A fitted model's guesses for possibly hypothetical materials.

We ran ML-r2SCAN+rVV10 with HSE06 band edges on a RbDyS₂(0001) [R-3m]/ScTaO₄(010) [P2/c] junction (remark: 4f levels left out) and found that its VBO (RbDyS₂ − ScTaO₄) is 4.87 eV.